In place of calculations or measurements, all entries below give a machine-learned model's estimate of what the named method would yield. Some random noise has been added.

Density functional theory with ML-estimated r2SCAN+rVV10 puts the relaxed adhesion energy (work per area to split the interface, minimized over which surface keeps the impurity) for Cr(110)/CrB-type YSi(111) with Cl at 9.0 atoms per nm² between film and substrate (remark: this method has passed no lab check, and failed one on pairs that react) at about 0.57 J/m².
The dopant segregation energy (positive if the dopant prefers the semiconductor interior to every interface site) obtained with ML-estimated r2SCAN for substitutional Sb where amorphous Ti0.6Zn0.4O1.6 meets SiGe(001) (remark: an idealized interface; a learned potential made the glass) is -0.5 eV.
Evaluating the film-substrate work of separation (including relaxation, with the impurity remaining on the surface where it is more stable) for the Ga(010)/ThO2(110) (fluorite structure) interface with an amount of H equivalent to 1 ML (remark: not checked against measurements) with ML-estimated r2SCAN gives about 0.6 J/m².
Going by ML-estimated r2SCAN, the interfacial segregation energy for interstitial Mo placed at the HfGe2-on-Si(001) interface (remark: an idealized interface) should be -1.68 eV.
